Estimates, from a fitted model

For each compound: ML-estimated bandgap [eV]; ML-estimated volume per atom [Å³/atom]
Al<sub>0.54</sub>Te<sub>1.46</sub>HO<sub>6</sub>: 3.6 10.6
Lu<sub>0.2</sub>Dy<sub>0.8</sub>VO<sub>4</sub> (lutetium dysprosium vanadium oxide): 3.7 13.3
Nd<sub>3</sub>Si<sub>2</sub>Se<sub>8</sub>I: 2.1 26
Y<sub>4</sub>AlTi<sub>0.75</sub>Sn<sub>0.25</sub>NO<sub>8</sub>: 3.3 13.4
YTbO<sub>3</sub> (yttrium terbium oxide): 5.4 14.4
Ba0.3Ca1.7CsNb3S10: 1.5 25
Pr2NiRuO6: 0.55 12.0
LiP<sub>0.55</sub>Nb<sub>0.45</sub>Y<sub>0.0076</sub>O<sub>3</sub>: 4.1 11.2
W0.6Mo0.4O3: 2.6 13.8
Sr2Ge0.9Si0.1O4: 5.1 14.9
Na<sub>3</sub>In<sub>3</sub>Si<sub>7</sub>Se<sub>20</sub>: 2.4 26
rubidium calcium tribromide (RbCaBr<sub>3</sub>) (Pnma, orthorhombic): 6.4 35
Ba0.75Sr0.25CuSeF: 2.9 20
In<sub>0.36</sub>Ga<sub>0.64</sub>As<sub>0.2</sub>P<sub>0.8</sub>: 1.9 22
Cu2O0.88N0.12: 2.3 13.1
CsAg<sub>3</sub>Te<sub>2</sub> (cesium silver telluride): 0.9 30
CsAl(SnSe<sub>3</sub>)<sub>2</sub>: 2.1 31
BaSm<sub>1.8</sub>Tb<sub>0.2</sub>Te<sub>5</sub>O<sub>14</sub>: 3.6 16.2
Ni<sub>0.1</sub>Co<sub>1.9</sub>Ge<sub>3</sub>S<sub>3</sub>: 0.61 16.1
KSb0.98Bi0.02: 0.8 38
Ba<sub>3</sub>SnAs<sub>2</sub>Se<sub>8</sub>: 1.2 30
Li4SiO4: 7.7 9.2
GeS0.1O1.9: 4.7 13.7
Cu<sub>3</sub>AsS<sub>3.76</sub>Se<sub>0.24</sub>: 1.3 18.6
Zn<sub>0.9</sub>Ni<sub>0.1</sub>Mn<sub>2</sub>O<sub>4</sub> (zinc nickel manganese oxide): 2.0 10.8
CdSiAg<sub>2</sub>S<sub>4</sub>: 2.7 22
KB<sub>3</sub>Se<sub>10</sub>P<sub>2</sub>: 2.5 25
ClO8PTb4: 5.5 14.2
Ba<sub>2</sub>MnSi<sub>3</sub> (barium manganese silicide) (Fddd, orthorhombic): 0.15 26
In<sub>0.96</sub>Al<sub>0.04</sub>Zn<sub>0.006</sub>S (indium aluminum zinc sulfide): 1.9 24
Al<sub>0.1</sub>Ga<sub>0.9</sub>Sb (aluminum gallium antimonide): 0.8 29
SnPPt: 0.62 18.5